Estimated by a model fitted to DFT

Compound	Functional	Remark	W_sep [J m-2]
film of TiAl(110) on YNi₂(100)	estimated r2SCAN+rVV10	-	3.19
film of AgInO₂(011̄2) on hexagonal GaN(101̄0)	estimated r2SCAN+rVV10	-	1.39
film of Al(111) on SrZnO₂(001)	estimated r2SCAN+rVV10	this method failed a lab check: work of separation	1.51
film of TiH₂(112) on Bi₂Te₃(0001)	estimated r2SCAN+rVV10	this method failed a lab check: work of separation	0.86
film of Ru(0001) on YNi₂(110)	estimated r2SCAN+rVV10	-	4.23
P-3m1 MgCl2(0001) on P42/nmc ZrO2(001)	estimated r2SCAN+rVV10	-	0.25
R-3m Ge4As2Te7(0001) on Fmmm Cs2P3(111)	estimated r2SCAN+rVV10	-	0.3
Fd-3m La2Hf2O7(110) on I41/amd TiO2(101)	estimated r2SCAN+rVV10	-	1.27
Ru(0001)/Y-ended YB₂(0001) (aluminium diboride structure) stack	estimated r2SCAN+rVV10	this method has passed no lab check, and failed one on pairs that react	3.82
film of Y₄C₅(110) on Mn₂Au(001)	estimated r2SCAN+rVV10	-	2.37
Pm-3m CoGa(110) on R-3m TlBiS2(10-14)	estimated r2SCAN+rVV10	this method failed a lab check: work of separation	1.43
film of Ni(100) on PtS₂(0001)	estimated r2SCAN+rVV10	this method failed a lab check: work of separation	2.32
film of LaNi₂(111) on LaZn(110)	estimated r2SCAN+rVV10	-	1.8
Im-3m Fe(100) on I4/mcm Ta2B(101)	estimated r2SCAN+rVV10	-	4.83
film of Ta₂Ni(110) on WS₂(0001)	estimated r2SCAN+rVV10	this method failed a lab check: work of separation	1.62
Sr(111)/TaN-ended Ta₂N(112̄1) (ε-Fe2N structure) stack	estimated r2SCAN+rVV10	this method has passed no lab check, and failed one on pairs that react	1.75
film of MoN(101̄0) on Pt(100)	estimated r2SCAN+rVV10	-	4.2
film of ThP(100) on SrCN₂(011̄2)	estimated r2SCAN+rVV10	this method failed a lab check: work of separation	1.11
I41/a SrWO4(001) on P21/c LaTaO4(100)	estimated r2SCAN+rVV10	-	0.77
film of HgIn(011̄2) on MgI₂(0001)	estimated r2SCAN+rVV10	this method failed a lab check: work of separation	0.26
film of Bi₂GeO₅(100) on GaAs(110)	estimated r2SCAN+rVV10	-	1.13
film of In(001) on AgInO₂(011̄2)	estimated r2SCAN+rVV10	this method failed a lab check: work of separation	1.07
Im-3m Mo(100) on Ia-3 Pr2O3(110)	estimated r2SCAN+rVV10	this method failed a lab check: work of separation	1.94
film of NbGe₂(0001) on ThCl₄(101)	estimated r2SCAN+rVV10	this method failed a lab check: work of separation	0.71